Surrogate-model predictions

## sapphire (alumina), (Zn_Al–N_i) defect complex
ML-predicted HSE06 results
association energy for (Zn_Al-N_i)^{2-} from Zn_Al^{-} + N_i^{-} (> 0 is attractive): -0.37 eV

## cubic diamond (carbon), (As_C–Mn_i) defect complex
surrogate HSE06 results
association energy for (As_C-Mn_i)^{-} from As_C^{0} + Mn_i^{-} (> 0 is attractive): 2.24 eV

## monoclinic gallium oxide, (Li_i–N_i) defect complex
estimated HSE06 results
association energy for neutral pair from neutral constituents (> 0 is attractive): 2.32 eV

## 4H-silicon carbide, (As_Si–S_C) defect complex
estimated HSE06 results
association energy for (As_Si-S_C)^{3+} from As_Si^{+} + S_C^{2+} (> 0 is attractive): -1.49 eV

## alpha-quartz germanium dioxide in P3121, (Hf_Ge–Se_O) defect complex
ML-HSE06 results
association energy for Fermi level at the host's own trapped hole's level (> 0 is attractive): 1.37 eV

## HfO2 in Pca21, Mg on Hf's site next to Te on O's site
estimated HSE06 results
association energy for (Mg_Hf-Te_O)^{2-} from Mg_Hf^{2-} + Te_O^{0} (> 0 is attractive): 0.79 eV

## silicon-I, (Au_Si–Pt_Si) defect complex
ML-estimated HSE06 results
association energy for neutral pair from neutral constituents (> 0 is attractive): 1.48 eV

## anatase (titanium dioxide), (Ca_Ti–In_Ti) defect complex
ML-predicted HSE06 results
association energy for (Ca_Ti-In_Ti)^{3-} from Ca_Ti^{2-} + In_Ti^{-} (> 0 is attractive): -0.22 eV

## β-silicon nitride in P63/m, (Cd_Si–Na_i) defect complex
surrogate HSE06 results
association energy for (Cd_Si-Na_i)^{3-} from Cd_Si^{2-} + Na_i^{-} (> 0 is attractive): -0.13 eV

## α-quartz silica, (Zr_Si–Be_i) defect complex
surrogate HSE06 results
association energy for neutral pair from neutral constituents (> 0 is attractive): 0.65 eV

## h-boron nitride, (F_N–Sn_B) defect complex
ML-estimated HSE06 results
association energy for (F_N-Sn_B)^{+} from F_N^{0} + Sn_B^{+} (> 0 is attractive): 4.07 eV

## baddeleyite (zirconia), (Ge_Zr–Li_Zr) defect complex
surrogate HSE06 results
association energy for (Ge_Zr-Li_Zr)^{0} from Ge_Zr^{0} + Li_Zr^{0} (> 0 is attractive): 0.75 eV

## zinc-blende aluminum arsenide in F-43m, (Ge_Al–Si_As) defect complex
estimated HSE06 results
association energy for neutral pair from neutral constituents (> 0 is attractive): 2.82 eV

## ordered Hf0.5Zr0.5O2 in Pc, (In_Hf–In_Hf) defect complex, an ordered alloy
surrogate HSE06 results
association energy for (In_Hf-In_Hf)^{0} from In_Hf^{0} + In_Hf^{0} (> 0 is attractive): 0.91 eV

## wurtzite GaN in P63mc, Be on Ga's site next to Ti on Ga's site
ML-predicted HSE06 results
association energy for (Be_Ga-Ti_Ga)^{0} from Be_Ga^{-} + Ti_Ga^{+} (> 0 is attractive): 0.58 eV

## hafnon (hafnium silicate), (Mg_Si–Cu_i) defect complex
surrogate HSE06 results
association energy for (Mg_Si-Cu_i)^{2+} from Mg_Si^{0} + Cu_i^{2+} (> 0 is attractive): 1.34 eV